Surrogate-model predictions

{"compound": "silicon (Si)", "system": "N–Pd complex (N_Si–Pd_Si)", "method": "estimated HSE06", "E_bind for N_Si⁰ + Pd_Si⁰ ⇌ (N_Si–Pd_Si)⁰ (positive means attraction) [eV]": 1.55}
{"compound": "sinoite (disilicon dinitride oxide)", "system": "Al–Ti complex (Al_Si–Ti_Si)", "method": "ML-HSE06", "E_bind for neutral defects (positive means attraction) [eV]": 0.22}
{"compound": "β-silicon nitride", "space_group": "P6₃/m", "system": "Al–Ga complex (Al_Si–Ga_Si)", "method": "ML-predicted HSE06", "E_bind for neutral defects (positive means attraction) [eV]": 0.31}
{"compound": "aluminum nitride (AlN)", "system": "Cd–Te complex (Cd_Al–Te_N)", "method": "ML-predicted HSE06", "E_bind for Cd_Al⁰ + Te_N⁺ ⇌ (Cd_Al–Te_N)⁺ (positive means attraction) [eV]": 1.44}
{"compound": "beta-gallium oxide", "system": "As–Cl complex (As_O–Cl_O)", "method": "ML-HSE06", "E_bind for As_O³⁺ + Cl_O⁺ ⇌ (As_O–Cl_O)⁴⁺ (positive means attraction) [eV]": -0.62}
{"compound": "alpha-quartz silica", "system": "As–Y complex (As_O–Y_Si)", "method": "surrogate HSE06", "E_bind for Fermi energy at the conduction band edge (positive means attraction) [eV]": -0.7}
{"compound": "3C-SiC", "space_group": "F-43m", "system": "O on C's site next to interstitial Cu", "method": "ML-HSE06", "E_bind for Fermi energy at mid-gap (positive means attraction) [eV]": 0.06}
{"compound": "cubic indium oxide", "system": "Ag–C complex (Ag_In–Cᵢ)", "method": "estimated HSE06", "E_bind for neutral defects (positive means attraction) [eV]": 5.06}
{"compound": "θ-alumina", "space_group": "C2/m", "system": "Sr–vacancy complex (Sr_Al–V_O)", "method": "ML-predicted HSE06", "E_bind for Sr_Al⁻ + V_O²⁺ ⇌ (Sr_Al–V_O)⁺ (positive means attraction) [eV]": 2.89}
{"compound": "baddeleyite (zirconia)", "system": "B–Hf complex (B_Zr–Hf_Zr)", "method": "surrogate HSE06", "E_bind for B_Zr⁻ + Hf_Zr⁰ ⇌ (B_Zr–Hf_Zr)⁻ (positive means attraction) [eV]": 0.05}
{"compound": "gallium arsenide (GaAs)", "system": "Cu–Fe complex (Cu_Ga–Feᵢ)", "method": "ML-HSE06", "E_bind for neutral defects (positive means attraction) [eV]": 1.38}
{"compound": "monoclinic hafnium oxide", "system": "Al–Te complex (Al_Hf–Te_O)", "method": "surrogate HSE06", "E_bind for Fermi energy at mid-gap (positive means attraction) [eV]": 1.7}
{"compound": "ceria (CeO2)", "space_group": "Fm-3m", "system": "vacancy of Ce next to interstitial Co", "method": "estimated HSE06", "E_bind for V_Ce⁻ + Coᵢ³⁺ ⇌ (V_Ce–Coᵢ)²⁺ (positive means attraction) [eV]": 3.02}
{"compound": "CaF2", "space_group": "Fm-3m", "system": "S on F's site next to interstitial Li", "method": "estimated HSE06", "E_bind for S_F³⁺ + Liᵢ⁺ ⇌ (S_F–Liᵢ)⁴⁺ (positive means attraction) [eV]": -0.88}
{"compound": "gallium nitride (GaN)", "system": "C–C complex (C_N–Cᵢ)", "method": "estimated HSE06", "E_bind for C_N⁻ + Cᵢ⁺ ⇌ (C_N–Cᵢ)⁰ (positive means attraction) [eV]": 1.61}
{"compound": "indium phosphide (InP)", "system": "Sn–Cu complex (Sn_In–Cuᵢ)", "method": "estimated HSE06", "E_bind for neutral defects (positive means attraction) [eV]": -0.29}
{"compound": "Cu2O", "space_group": "Pn-3m", "system": "Be on Cu's site next to Sn on Cu's site", "method": "ML-predicted HSE06", "E_bind for Be_Cu⁰ + Sn_Cu⁺ ⇌ (Be_Cu–Sn_Cu)⁺ (positive means attraction) [eV]": 0.34}
{"compound": "h-BN", "space_group": "P63/mmc", "system": "C on N's site next to Zn on B's site", "method": "ML-HSE06", "E_bind for C_N⁺ + Zn_B⁺ ⇌ (C_N–Zn_B)²⁺ (positive means attraction) [eV]": 1.86}
{"compound": "hexagonal lanthanum oxide", "system": "Al–C complex (Al_La–C_La)", "method": "ML-HSE06", "E_bind for Al_La⁰ + C_La⁻ ⇌ (Al_La–C_La)⁻ (positive means attraction) [eV]": 0.62}
{"compound": "rhombohedral lanthanum aluminate", "space_group": "R3̄c", "system": "Na–Na complex (Na_Al–Na_La)", "method": "ML-predicted HSE06", "E_bind for Na_Al²⁺ + Na_La⁰ ⇌ (Na_Al–Na_La)²⁺ (positive means attraction) [eV]": 1.18}
{"compound": "HfZrO4", "space_group": "Pc", "system": "Na on Zr's site next to Y on Zr's site, an ordered alloy", "method": "ML-HSE06", "E_bind for Na_Zr⁺ + Y_Zr⁰ ⇌ (Na_Zr–Y_Zr)⁺ (positive means attraction) [eV]": 0.68}
{"compound": "rutile TiO2", "space_group": "P42/mnm", "system": "vacancy of Ti next to interstitial C", "method": "surrogate HSE06", "E_bind for V_Ti⁴⁻ + Cᵢ²⁺ ⇌ (V_Ti–Cᵢ)²⁻ (positive means attraction) [eV]": 2.06}
{"compound": "cubic Y2O3", "space_group": "Ia-3", "system": "Sr on Y's site next to Zn on Y's site", "method": "ML-estimated HSE06", "E_bind for Sr_Y⁻ + Zn_Y⁰ ⇌ (Sr_Y–Zn_Y)⁻ (positive means attraction) [eV]": 0.4}
{"compound": "cubic zinc sulfide", "system": "Cl–K complex (Cl_S–Kᵢ)", "method": "surrogate HSE06", "E_bind for Cl_S⁺ + Kᵢ⁻ ⇌ (Cl_S–Kᵢ)⁰ (positive means attraction) [eV]": 0.9}
{"compound": "zinc-blende Si₀.₅Ge₀.₅", "space_group": "F4̄3m", "system": "As–C complex (As_Ge–C_Si), ordered alloy structure", "method": "ML-predicted HSE06", "E_bind for As_Ge⁺ + C_Si⁰ + 2 e⁻ ⇌ (As_Ge–C_Si)⁻ (positive means attraction) [eV]": 0.19}
{"compound": "wurtzite beryllium oxide", "system": "B–Y complex (B_Be–Y_Be)", "method": "estimated HSE06", "E_bind for B_Be³⁻ + Y_Be⁰ ⇌ (B_Be–Y_Be)³⁻ (positive means attraction) [eV]": 3.58}
{"compound": "gallium phosphide (GaP)", "system": "Br–F complex (Br_P–Fᵢ)", "method": "ML-predicted HSE06", "E_bind for Fermi energy at mid-gap (positive means attraction) [eV]": 1.16}
{"compound": "IGZO (InGaZnO₄)", "space_group": "P2/m", "system": "Al–Y complex (Al_Ga–Y_Zn), ordered alloy structure", "method": "ML-estimated HSE06", "E_bind for neutral defects (positive means attraction) [eV]": 0.05}
{"compound": "zinc oxide (ZnO)", "system": "Cu–Zr complex (Cu_Zn–Zr_Zn)", "method": "surrogate HSE06", "E_bind for Cu_Zn⁰ + Zr_Zn²⁺ + e⁻ ⇌ (Cu_Zn–Zr_Zn)⁺ (positive means attraction) [eV]": 0.83}
{"compound": "hafnium silicate (HfSiO₄)", "space_group": "I4₁/amd", "system": "Ga–Mg complex (Ga_Hf–Mg_Hf)", "method": "ML-predicted HSE06", "E_bind for Ga_Hf³⁻ + Mg_Hf²⁻ ⇌ (Ga_Hf–Mg_Hf)⁵⁻ (positive means attraction) [eV]": -1.84}